Estimates from a network trained on simulations for materials that may not exist (not calculations).

amorphous Nb0.5Si0.42B0.08O1.805N0.27 by ML-r2SCAN+rVV10 (remark: a learned potential made the glass) => average bond distance 1.820 angstrom
amorphous In49Sn44Si7 oxide by ML-r2SCAN+rVV10 (remark: a learned potential made the glass) => average bond distance 2.089 angstrom
amorphous 68.4SiO2–31.6Sc2O3 (mol%) by ML-r2SCAN+rVV10 (remark: a learned potential made the glass) => average bond distance 1.900 angstrom
amorphous Ta39Hf38Ti23 oxide by ML-r2SCAN+rVV10 (remark: a learned potential made the glass) => average bond distance 2.017 angstrom
amorphous Zn20Ge12Te68 by ML-r2SCAN+rVV10 (remark: a learned potential made the glass) => average bond distance 2.673 angstrom
amorphous Ge20In20As4Se56 by ML-r2SCAN+rVV10 (remark: a learned potential made the glass) => average bond distance 2.582 angstrom
amorphous Ag20S33Te47 by ML-r2SCAN+rVV10 (remark: a learned potential made the glass) => average bond distance 2.684 angstrom
amorphous 69TiO2–31SnO2 (mol%) by ML-r2SCAN+rVV10 (remark: a learned potential made the glass) => average bond distance 1.991 angstrom